ML estimates

When a Pnma YScO3(001)/R-3 BaSnF6(11-20) junction is calculated with ML-r²SCAN+rVV10 with HSE06 band edges, the conduction offset (film less substrate) is 3.0 eV.

When a F-43m BP(100)/P4_2/mnm GeO2(100) junction is calculated with ML-r²SCAN+rVV10 with HSE06 band edges, the conduction offset (film less substrate) is 1.4 eV.